Provenance: each value below was estimated by a machine-learned model emulating the named method, and none was calculated or measured. Some random noise has been added.

As for a vacant site bordered by three Sn in substitutional positions in germanium after capturing the S interstitial, the interstitial binding energy (relative to the existing neutral cluster and a distant neutral interstitial, positive if bound) with ML-HSE06 comes out at 2.7 eV.
In the ML-HSE06 description of Cd occupying one Si site and the Nb_Ge substitutional defect side by side in SiGe (F-43m), the neutral complex binding energy is 1.0 eV.
The short answer is that the ML-HSE06 pair binding energy (neutral charge states, negative if unbound) for Ge (Fd-3m) containing an extra N atom between lattice sites and an extra N atom between lattice sites as nearest neighbours is 1.9 eV.
The defect-pair binding energy (all species neutral, positive for attraction) that ML-HSE06 assigns to SiGe, ordered as zinc blende (the real alloy is random) with In occupying one Ge site sitting right next to Sc at an interstitial site is 1.89 eV.
Here the interstitial binding energy (relative to the existing neutral cluster and a distant neutral interstitial, positive if bound) for Ge containing the Ni interstitial attached to the Sn2V complex is given by ML-HSE06 as 2.7 eV.
As for one Zr atom in an interstitial position paired with Mg occupying one Si site at nearest-neighbour distance in silicon, the neutral-pair binding energy (positive when the pair is more stable than its separate neutral parts) with ML-HSE06 comes out at about 2.2 eV.
Our ML-HSE06 estimate of the pair binding energy for P on a host lattice site next to the Zn_Si substitutional defect in silicon (remark: all defects neutral) is about 2.25 eV.
Our ML-HSE06 estimate of the stepwise interstitial binding energy for the vacancy-dopant cluster In4V in Si (Fd-3m) after capturing an interstitial Cu atom (remark: all defects neutral) is about 1.6 eV.
[ML-HSE06] The binding energy (energy released when two neutral defects form a neutral pair) for substitutional Cr and a single H interstitial on neighbouring sites in silicon is about 2.4 eV.
The ML-HSE06 result for the binding energy (energy released when two neutral defects form a neutral pair) of an interstitial Pd atom and Zr on the Ge sublattice side by side in Ge (Fd-3m) is about 1.63 eV.
Within the ML-HSE06 approximation, the interstitial trapping energy for silicon containing the vanadium interstitial attached to a monovacancy with four Ge substituted in its first shell (remark: all defects neutral) takes the value about 2.9 eV.
For the interstitial binding energy (relative to the existing neutral cluster and a distant neutral interstitial, positive if bound) for an extra Co atom between lattice sites bound to the vacancy-centred N3V cluster in germanium, the ML-HSE06 value is 2.0 eV.
The ML-HSE06 functional places the capture energy (drop in energy on adding one neutral interstitial to the neutral cluster) for a monovacancy with two Al substituted in its first shell in silicon after capturing a single Li interstitial at about 1.1 eV.
